A fitted model's guesses:

crystal & space group & system & functional & remark & result \\
\hline
monolayer ZrSe$_2$ in contact with Cd(0001) & - & - & ML-r2SCAN+rVV10 with HSE06 band edges & this method failed a lab check & n-type barrier height 0.21 eV \\
Sc & P63/mmc & dilute Sn solute & ML-r2SCAN meta-GGA & - & solution energy E$_{sol}$ (elemental solute reference) -1.77 eV \\
orthorhombic Ga$_3$Zn$_5$Y$_2$ & Ibam & - & ML-r2SCAN meta-GGA & - & shear modulus of elasticity 47.2 GPa \\
amorphous La82Si18 oxide & - & - & ML-r2SCAN with HSE06's shift & a learned potential made the glass; this method failed a lab check & estimated Tauc bandgap E$_g$ 5.25 eV \\
Pnma BaH2(001) on F-43m BeS(110) & - & - & ML-r2SCAN+rVV10 with HSE06 band edges & - & VBM of BaH$_2$ relative to BeS 0.39 eV \\
Pb(001)/YF$_3$(111) interface & - & - & ML-r2SCAN+rVV10 with HSE06 band edges & - & n-type barrier height 4.05 eV \\
monoclinic Bi$_2$Rh$_3$S$_2$ & C2/m & (001) surface & an ML model of the study of adsorption in HSE06+D4 (starting from r2SCAN's structures) & - & adsorption energy E$_{ads}$ of CO calculated using HSE06 with the D4 dispersion correction -0.82 eV \\
hexagonal CaAgAs(10$\bar{1}$0) with a cubic Si(111) overlayer & - & - & ML-r2SCAN+rVV10 with HSE06 band edges & - & VBM of Si relative to CaAgAs -0.62 eV \\
tetragonal Zr$_4$YC$_4$N & I4/mmm & (100) surface & ML-r2SCAN+rVV10 & - & E$_{vac}$ − E$_F$ 3.71 eV \\
monoclinic ordered NiGe$_{0.75}$Sn$_{0.25}$ & P2$_1$/m & - & ML-DFT (PBEsol) & - & ρ(300 K) 10.8 μΩ-cm \\
tetragonal Al$_3$Pd$_2$Co & P4/mmm & - & ML-r2SCAN meta-GGA & - & ω$_p$ 6.03 eV \\
CaGe(AsO4)2 & C2/m & (101) surface, from the bulk band edges & ML-HSE06 hybrid DFT & - & ionization energy 8.88 eV \\
orthorhombic Ga$_5$Cu$_3$Sr$_2$ & Ibam & pair of Cu_Ga and Ga_Cu antisite defects, charge: 0 & ML-r2SCAN meta-GGA & - & formation energy of a close antisite pair 0.15 eV \\
monoclinic Ga$_2$NiSe$_4$ & C2 & - & ML-r2SCAN meta-GGA & - & ΔE$_f$ -0.58 eV atom⁻¹ \\
tetragonal ZnMnSb & P4/nmm & - & ML-r2SCAN meta-GGA & - & ω$_p$ 3.36 eV \\
tetragonal Zn$_2$BaSb$_2$ & I4/mmm & - & ML-r2SCAN+rVV10 & - & ΔE$_f$ -0.59 eV atom⁻¹ \\
cubic IrBiTe & P2$_1$3 & - & ML-r2SCAN meta-GGA & without LO-TO splitting & ω$_{max}$(Γ) 183 cm^-1 \\
melt-quenched amorphous (ZrO$_2$)$_{0.52}$(HfO$_2$)$_{0.31}$(SiO$_2$)$_{0.13}$(TiO$_2$)$_{0.04}$ & - & - & ML-r2SCAN with HSE06's shift & a learned potential made the glass; this method failed a lab check & estimated Tauc bandgap E$_g$ 4.85 eV \\
Pt(Ga) alloy at 500 K & - & - & ML-r2SCAN meta-GGA & - & GB segregation free energy -0.11 eV \\
orthorhombic Pd$_5$NaGe$_2$ & Immm & (101) surface & ML-r2SCAN meta-GGA & - & E$_{vac}$ − E$_F$ 3.96 eV \\
HfSi$_2$/3C-SiC(110) Schottky junction & - & - & ML-r2SCAN with HSE06 band edges & this method failed a lab check & n-type barrier height 0.59 eV \\
cubic Ga$_2$Mo$_3$N & P4$_1$32 & - & ML-r2SCAN meta-GGA & - & ρ(300 K) 114 μΩ-cm \\
PtGa$_2$/AlN(10$\bar{1}$0) Schottky junction & - & - & ML-r2SCAN meta-GGA & - & interfacial energy γ 2.00 J/m^2 \\
monoclinic NbTl$_2$LiS$_4$ & P2$_1$/c & - & ML-r2SCAN+rVV10 & without LO-TO splitting & ω$_{max}$(Γ) 479 cm^-1 \\
a-Fe$_{54}$Zr$_{22}$B$_{24}$ (at.%) & - & - & ML-r2SCAN meta-GGA & a learned potential made the glass; the modulus is about 15% above a fully relaxed glass's & Young modulus 145 GPa \\
TiRh$_3$/6H-SiC(0001) Schottky junction & - & - & ML-r2SCAN meta-GGA & - & interfacial energy γ 0.77 J/m^2 \\
Y2HgIr3 & P4/mmm & (100) surface & ML-r2SCAN meta-GGA & - & E$_{vac}$ − E$_F$ 3.96 eV \\
monoclinic Hg$_3$Sn$_6$Mg$_4$P$_{14}$ & P2 & $\mathrm{V_{Hg}}$, Δμ at the growth limit of lowest defect ΔH$_f$ & ML-r2SCAN with HSE06 band edges & further charges may be stable & formation energy (E$_F$ = E$_g$/2) 1.79 eV \\
R-3m KLaO2(0001) on Fm-3m ZrN(100) & - & - & ML-r2SCAN+rVV10 & this method failed a lab check & ideal work of separation (W$_{sep}$) 0.26 J/m^2 \\
TaV$_2$/CdS(10$\bar{1}$0) Schottky junction & - & - & ML-r2SCAN meta-GGA & - & interfacial energy γ -0.13 J/m^2 \\
trigonal Zr$_3$Fe$_2$Ge & P$\bar{3}$m1 & - & ML-r2SCAN meta-GGA & - & shear modulus of elasticity 48.8 GPa \\
triclinic Mo$_3$VO$_{11}$F & P1 & - & ML-r2SCAN+U & - & shear modulus of elasticity 33.9 GPa \\